Within ML-r²SCAN+rVV10, amorphous Bi5Te64Se31 (remark: a learned potential made the glass) is found to have a Young's modulus E of 18 GPa.
the β-(Al0.75In0.25)2O3/β-Ga2O3 heterojunction, strained to β-Al1.5Ga0.5O3 (−201) was studied in an ML model of a dielectric-dependent hybrid with spin–orbit coupling (remark: this method failed a lab check), where its valence band lineup (β-Al1.5In0.5O3 measured from β-Ga2O3) equals 0.0 eV.
Within ML-r²SCAN+rVV10, PtTe/BiOI monolayer is found to have an unrelaxed work of adhesion of 0.2 J/m².
triclinic Ra2Cu2GaF12 (P-1) was studied in ML-DFT (r2SCAN) (remark: without LO-TO splitting), where its maximum zone-center phonon frequency (no LO-TO splitting) equals 569 1/cm.
A dilute Cu impurity in hexagonal metallic silver (Ag) (P63/mmc) was studied in ML-DFT (r2SCAN), where its solution energy E_sol (elemental solute reference) equals 0.4 eV.
rhombohedral Hf3ZrSiTc2Ni3 (R3) was studied in ML-DFT (r2SCAN), where its intraband plasma frequency equals 2.1 eV.
monoclinic BaHfSe3 (C2/m) was studied in ML-r²SCAN+rVV10, where its E_form equals -1.9 eV per atom.
Within ML-DFT (r2SCAN), a (110)-oriented surface of cubic Nb6MnPb (Pm-3) is found to have a γ_surf of 2.2 J/m².
Within ML-DFT-PBEsol, rhombohedral CsZr6O12 (R-3) is found to have a rigidity modulus of 38 GPa.
A (0001)-oriented surface of rhombohedral Hf4Al9Rh3 (R3) was studied in ML-DFT-PBEsol, where its γ_surf equals 1.9 J/m².
Within ML-DFT (r2SCAN), the Ba3Al–amorphous SiO2 interface (remark: a learned potential made the glass) is found to have an unrelaxed W_sep of 2.8 J/m².
Within ML-r²SCAN+rVV10, trigonal TbHoTeSeF2 (P-31m) is found to have an isotopically pure average lattice thermal conductivity at 300 K (r2SCAN, BTE) of 3.0 W/m·K.